Machine-learning estimates, not calculations

formula  method  work of separation [J/m²]
P6/mmm ZrB2(0001) on Fm-3m Fe3Al(100)  ML-r2SCAN+rVV10  5.77